Within ML-r²SCAN+rVV10, amorphous In64Ba26B10 oxide (remark: a learned potential made the glass) is found to have a formation energy of -2.2 eV/atom. Cu6SnSb in P-6m2 was studied in ML-DFT-PBEsol, where its estimated band gap equals 0.0 eV. MnIn3Si47 in P2_1 was studied in ML-DFT-r2SCAN, where its energy of formation equals 0.1 eV per atom. TiGa9 in Cmmm was studied in ML-DFT-r2SCAN, where its estimated band gap equals 0.0 eV. Li2MgTi4B10F2 in R3m was studied in ML-DFT-r2SCAN, where its estimated band gap equals 0.0 eV. Within ML-r²SCAN+U+rVV10, Co2As3PO12 in C2/m is found to have a shear modulus of 83 GPa. NaNiAuSe4 in P2_1/c was studied in ML-DFT-r2SCAN, where its bulk modulus equals 29 GPa. Within ML-DFT-r2SCAN, a Cu2Se2S(1 0 0) slab in Imm2 is found to have a surface energy of 0.3 J/m².